Read every value below as a machine-learned estimate of what the stated method would give, not as a calculation or measurement. Some random noise has been added.

For the defect-defect binding energy of a single Ca atom replacing Si and the Bi-on-C substitution in adjacent positions in the 4H-SiC lattice (remark: all defects neutral), ML-estimated HSE06 yields 3.1 eV.
Method: ML-estimated HSE06; property: neutral complex binding energy; structure: a defect pair in InGaZnO4 with an interstitial Zn atom next to the As-on-O substitution; value: about 0.9 eV.
In the case of Tl(0001) deposited over 1.12 ML of C on delafossite-type PtCoO2(11-20) (remark: this method has passed no lab check, and failed one on pairs that react), the relaxed interfacial work of separation from ML-estimated r2SCAN+rVV10 is 0.51 J/m².
Our ML-estimated r2SCAN estimate of the relaxed separation energy per unit area for YF3(111) (β-YF3 structure) coated with RuAl(110), with N at a coverage of 0.61 ML at the boundary (remark: not checked against measurements) is about 0.6 J/m².
The ML-estimated HSE06 result for the neutral-state binding energy of a vacancy left by a missing Se atom and one Br atom in place of a host Se atom in adjacent positions in the zinc-blende ZnSe lattice is about 0.8 eV.
Within the ML-estimated HSE06 approximation, the binding energy for the 1NN complex of a single Bi atom replacing O with a single Sc atom replacing Be in BeO (P63mc) (remark: all defects neutral) takes the value 3.1 eV.
What does ML-estimated r2SCAN give for the dopant segregation energy of a substitutional Ga atom at the ScSb (relaxed from COD 1527139)/Si(001) interface (remark: an idealized interface)? -1.00 eV.
The short answer is that the ML-estimated HSE06 pair binding energy for the 1NN complex of Na on the C sublattice with Na at a site normally held by C in diamond (remark: all defects neutral) is about 4.7 eV.
With exchange and correlation described by ML-estimated r2SCAN, the impurity-modified work of separation for Y2O3(110) (bixbyite structure) coated with Pd(001), with O at an areal density of 2.5 nm^-2 at the boundary (remark: not checked against measurements) is 1.2 J/m2.
With ML-estimated r2SCAN, the segregation energy for one B atom in place of a host Ge atom located at the Ge(111)/NiSi2 boundary (remark: an idealized interface) is about 0.3 eV.
With ML-estimated r2SCAN+rVV10, the film-substrate work of separation (including relaxation, with the impurity remaining on the surface where it is more stable) for the Sb(0001)/ZrO2-ended BaZrO3(001) (cubic perovskite structure) interface after the addition of 6.9 F atoms per square nanometre (remark: this method failed a lab check: a work of adhesion's change between two substrates) is 1.0 J/m2.
Method: ML-estimated r2SCAN+rVV10; property: work of separation (relaxed, with the impurity staying on whichever surface gives the lower energy); structure: an interface holding Zr impurities at 3.6e14 cm⁻² between NiAl(110) and Sc-ended ScB2(11-21) (aluminium diboride structure) (remark: this method has passed no lab check, and failed one on pairs that react); value: about 3.3 J/m².
Modelling the nearest-neighbour pair of an extra Mo atom between lattice sites and one Ag atom in an interstitial position in bixbyite Y2O3 with ML-estimated HSE06, one finds that the binding energy (neutral pair relative to its separate neutral parts, positive if bound) is 0.78 eV.
